Estimated by a model fitted to DFT

Q: What does ML-HSE06 give for a single Sn atom replacing C adjacent to one N atom in an interstitial position in 4H-SiC (remark: shallow levels aren't counted)?
A: The +1/0 ionization level above the VBM is 1.58 eV.

Q: What does ML-predicted HSE06 give for the C_i-O_i pair in monoclinic ZrO2 (P21/c) (remark: shallow levels aren't counted)?
A: The -2/-4 thermodynamic level (from VBM) is 4.04 eV.

Task: estimate the surrogate HSE06 result for a vacant Al site immediately neighbouring Mn at a site normally held by Al in wurtzite AlN (P63mc) (remark: shallow levels aren't counted).
Answer: E(+2/+1) − E_VBM 0.55 eV

Task: estimate the ML-predicted HSE06 result for the I_N-Ni_i pair in wurtzite GaN (remark: shallow levels aren't counted).
Answer: +2/0 charge-state transition energy above the VBM 2.86 eV

Task: estimate the ML-estimated HSE06 result for an extra Ni atom between lattice sites immediately neighbouring the Ca_Hf substitutional defect in ferroelectric orthorhombic HfO2 (remark: shallow levels aren't counted).
Answer: 0/-1 thermodynamic level (from VBM) 2.8 eV

Task: estimate the surrogate HSE06 result for the Zr-on-Si substitution as a nearest neighbour of Sr occupying one Si site in low quartz (SiO2) (remark: shallow levels aren't counted).
Answer: ε(+2/+1) − E_V 0.54 eV

Q: What does ML-HSE06 give for a nearest-neighbor pair of a Li atom at an interstitial site and B at an Al site in θ-Al2O3 (remark: shallow levels aren't counted)?
A: The position of the +1/-1 level above the VBM is 6.07 eV.

Q: What does ML-HSE06 give for one Li atom in place of a host Ca atom and Sn occupying one Ca site on neighbouring sites in fluorite CaF2 (remark: shallow levels aren't counted)?
A: The -2/-3 level, VBM-referenced is 8.7 eV.

Task: estimate the ML-predicted HSE06 result for the Cr_C-S_C complex in C (Fd-3m) (remark: shallow levels aren't counted).
Answer: transition level above valence band (+2/+1) 2 eV

Task: estimate the ML-HSE06 result for As at a site normally held by O paired with the Re_Zr substitutional defect at nearest-neighbour distance in HfZrO4 (Pc) (an ordered alloy) (remark: shallow levels aren't counted).
Answer: (+6/+4) level measured from the valence band maximum 1.66 eV

Q: What does ML-predicted HSE06 give for C on N's site next to Li on B's site in bulk hexagonal BN (remark: shallow levels aren't counted)?
A: The location of ε(-1/-2) above the valence band edge is 3.63 eV.

Task: estimate the ML-estimated HSE06 result for the Ni_Zr-Te_O complex in zircon (ZrSiO4) (remark: shallow levels aren't counted).
Answer: location of ε(-1/-2) above the valence band edge 2.75 eV

Task: estimate the estimated HSE06 result for a Li_i interstitial next to a silicon atom at an interstitial site in diamond cubic Si (Fd-3m) (remark: shallow levels aren't counted).
Answer: location of ε(0/-1) above the valence band edge 0.88 eV

Q: What does ML-HSE06 give for an extra, interstitial C atom beside a F_O substitution in cubic Sc2O3 (Ia-3) (remark: shallow levels aren't counted)?
A: The -2/-3 ionization level above the VBM is 5.37 eV.

Q: What does ML-estimated HSE06 give for a nearest-neighbor pair of a H_i interstitial and substitutional I on the O sublattice in rutile SnO2 (remark: shallow levels aren't counted)?
A: The location of ε(+4/+2) above the valence band edge is 0.09 eV.

Q: What does ML-HSE06 give for Sc occupying one Ga site directly beside a single O atom replacing As in zinc-blende GaAs (F-43m) (remark: shallow levels aren't counted)?
A: The position of the +1/-1 level above the VBM is 0.89 eV.